Estimates, from a fitted model

For each compound: ML-estimated work function [eV]; ML-estimated thermal conductivity [W m⁻¹ K⁻¹]; ML-estimated bulk modulus B [GPa]; ML-estimated enthalpy of formation from the elements [eV atom⁻¹]
Bi$_{1.75}$Sb$_{0.25}$Te$_{2.7}$Se$_{0.3}$ 5.12, 0.9, 38.6, -0.17
ZnBaSeF 4.31, 1.7, 52, -2.40
GaHo$_4$S$_8$ 4.75, 1.5, 79, -2.03
Rb2InCuSe4 4.41, 0.72, 21.8, -0.87
PrAlSiTeO$_4$ 4.56, 3.1, 101, -2.98
Ni0.86Mn0.14 4.75, 80, 172, -0.11
K$_2$N$_3$I [P4/mbm] 4.01, 1.4, 17.4, -0.55
MoCuBaF [P4/nmm] 2.61, 3.4, 54, -1.27
Zr2MnGe3 4.21, 4.8, 133, -0.70
As2Se2S 5.03, 1.3, 17.0, -0.17
CH$_5$N$_2$SnBr$_{1.8}$I$_{1.2}$ [Pm$\bar{3}$m] 4.87, 1.0, 10.8, -0.35
Si$_2$Cu 4.90, 30, 112, 0.00
ZrS$_{1.78}$Se$_{0.22}$ 5.31, 4.6, 40.1, -1.73